Estimates from a network trained on simulations for real and hypothetical materials (not first-principles results).

Co4In2NbNi6 (P4/mmm) / ML-r2SCAN / elastic stiffness C66: 65.1 GPa
Al3Ga12Zr (P4/mmm) / ML-r2SCAN / elastic stiffness C66: 20.5 GPa
BaYIn2 (P4/mmm) / ML-r2SCAN / elastic stiffness C66: 36.6 GPa
Br3C4Cl9 (Pmmn) / ML-r2SCAN / elastic stiffness C66: 4.8 GPa
Ag3Lu3Zn8 (Immm) / ML-r2SCAN / elastic stiffness C66: 52.6 GPa
Hg4Ge4As3P3N2 (P-1) / ML-r2SCAN / elastic stiffness C66: 29.5 GPa
Bi2NiO6Y (C2/m) / ML-r2SCAN+U and HSE06 / elastic stiffness C66: 44.6 GPa
BO9P3 (Cc) / ML-r2SCAN / elastic stiffness C66: 52.0 GPa
Pt3RhSi4 (Pm) / ML-r2SCAN / elastic stiffness C66: 101.0 GPa
GeTiW (I4/mcm) / ML-r2SCAN / elastic stiffness C66: 147.7 GPa
Ge4Ir3PtZr2 (P-4m2) / ML-r2SCAN / elastic stiffness C66: 69.6 GPa
CoIr6Mn (Pba2) / ML-r2SCAN / elastic stiffness C66: 151.6 GPa
LuAgSn2Se4 (P2/m) / ML-r2SCAN+rVV10 / elastic stiffness C66: 27.1 GPa
Co2Mo (Immm) / ML-r2SCAN / elastic stiffness C66: 158.9 GPa
Mn8N2SiV6 (I4/mmm) / ML-r2SCAN / elastic stiffness C66: 99.0 GPa
GaPd5Y6 (Cmmm) / ML-r2SCAN / elastic stiffness C66: 31.9 GPa
Ir3LiZr4 (Pm) / ML-r2SCAN / elastic stiffness C66: 56.8 GPa
Cl24LiMnNa10Os3 (P21/c) / ML-r2SCAN+U+rVV10 / elastic stiffness C66: 10.7 GPa
Ag4BaS8SrTi2 (I222) / ML-r2SCAN / elastic stiffness C66: 18.1 GPa
Al15Ga5Mo4 (Cmmm) / ML-r2SCAN / elastic stiffness C66: 92.7 GPa
HfOF2 (hafnium oxydifluoride) (P21) / ML-r2SCAN+rVV10 / elastic stiffness C66: 70.7 GPa
FeGa6Mg (P4/mmm) / ML-r2SCAN / elastic stiffness C66: 31.4 GPa
Ga4PtRh2 (I4/mmm) / ML-r2SCAN / elastic stiffness C66: 65.6 GPa
AlFeO12Sr4V2 (C2) / ML-r2SCAN / elastic stiffness C66: 95.4 GPa
Ag4Cu2Si3Sn (P-4m2) / ML-r2SCAN / elastic stiffness C66: 32.1 GPa
PtRh7Te8W (I4/mmm) / ML-r2SCAN / elastic stiffness C66: 50.9 GPa
B4TbV (Pbam) / ML-r2SCAN / elastic stiffness C66: 223.1 GPa
C6H5K2RbO7 (P-1) / ML-r2SCAN+rVV10 / elastic stiffness C66: 13.2 GPa
Al5CaCuNi (Imm2) / ML-r2SCAN / elastic stiffness C66: 76.6 GPa
CaO7Pb2Zr (P-4m2) / ML-r2SCAN / elastic stiffness C66: 67.9 GPa
C24H30N2O6 (P1) / ML-r2SCAN / elastic stiffness C66: 6.9 GPa
C12H12F6O4 (P-1) / ML-r2SCAN+rVV10 / elastic stiffness C66: 7.3 GPa